amorphous Lu₀.₈₁Zr₀.₁₉O₀.₂₄N₀.₉₀₃ by ML-r²SCAN+rVV10 (remark: a learned potential made the glass) → density (d) 9.06 g/cm³
N4H14O8P2Zn in C2/c by ML-HSE06 → estimated band gap E_g 6.41 eV
film of K(110) on Nb₂O₅(100) by ML-r²SCAN+rVV10 with HSE06 band edges → electron Schottky barrier 0.17 eV
SnBrF in P212121, F and Br on each other's sites, charge: 0 by ML-r2SCAN → swap energy ΔE_swap for two nearby atoms 1.10 eV
monolayer ZrSe3 on ZrTe2 by ML-r²SCAN+rVV10 with HSE06 band edges (remark: this method failed a lab check) → electron Schottky barrier 0.45 eV
InAlSb (50% In)–MgSeTe (75% Te) heterointerface on a (001) InP substrate by ML-HSE06 + spin-orbit coupling (remark: this method failed a lab check) → valence-band edge of In₀.₅Al₀.₅Sb above that of MgSe₀.₂₅Te₀.₇₅ 1.55 eV
YO₁.₂₉N₀.₁₄/GaN by ML-r²SCAN with hybrid band edges (remark: a learned potential made the glass; this method failed a lab check) → conduction-band edge of Y₁O₁.₂₉N₀.₁₄ above that of GaN 1.22 eV
Na9Sc9Pd2PtO24 in R-3m by ML-HSE06 → estimated band gap E_g 3.34 eV